Machine-learning estimates, not calculations

At the estimated DFT-HSE06 level, the Kᵢ–In(Hf) center in monoclinic hafnia (P2₁/c) shows a complex binding energy (energy cost of separating the pair) for (In(Hf)–Kᵢ)⁰ from In(Hf)¹⁻ + Kᵢ¹⁺ of 0.54 eV.
At the ML-DFT-HSE06 level, the Beᵢ–V(Al) center in corundum (aluminum oxide) (remark: shallow levels aren't counted) shows a trap level Et − Ev (1-/3-) of 7.65 eV.
At the ML-DFT-HSE06 level, Ba on Ga's site next to interstitial Cl in wurtzite GaN (P63mc) shows a complex binding energy (energy cost of separating the pair) for p-type limit, EF = Ev of 0.41 eV.
According to ML-estimated DFT-HSE06, the Se(C)–B(Si) center in 4H-silicon carbide (P6₃mc) (remark: shallow levels aren't counted) has a trap level Et − Ev (1+/0) of 2.98 eV.